Output of a DFT surrogate for possibly hypothetical materials (not first-principles results):

crystal	space group	system	method	remark	result
AgPZnS$_{4}$	I$\bar{4}$	nitrogen-for-sulfur substitution (N$_{S}$)	ML-DD-RSH-CAM	further charges may be stable	acceptor ionization energy (0/-) 1.13 eV
amorphous Si$_{0.57}$La$_{0.38}$Ti$_{0.05}$O$_{1.81}$	-	-	ML-r2SCAN	a learned potential made the glass	form. energy -3.27 eV atom⁻¹
LiFe$_{3}$(PO$_{4}$)$_{3}$	C2/c	-	ML-r2SCAN+U	-	effective mass of electrons 20.9 m0
P6$_{3}$/mmc Ti(10$\bar{1}$0)/P4$_{1}$2$_{1}$2 SiO$_{2}$(101) contact	-	-	ML-r2SCAN+rVV10 with HSE06 band edges	this method failed a lab check	electron Schottky barrier 2.14 eV
Ni$_{2}$GeBr$_{8}$	C2/m	-	ML-r2SCAN+U	-	effective hole mass 3.01 m0
amorphous Ga$_{7}$N$_{59}$Si$_{34}$	-	-	ML-r2SCAN	a learned potential made the glass; the modulus is about 15% above a fully relaxed glass's	E 238 GPa
R-3m Bi2Se3(0001) on Fm-3m Tl2PtCl6(100)	-	-	ML-r2SCAN+rVV10 with HSE06 band edges	-	ΔE$_{v}$ (Bi$_{2}$Se$_{3}$ relative to Tl$_{2}$PtCl$_{6}$) 1.01 eV
ZnGa$_{4}$Sb$_{4}$Se	R3m	(11$\bar{2}$0) facet	ML-r2SCAN	-	ionisation energy 4.85 eV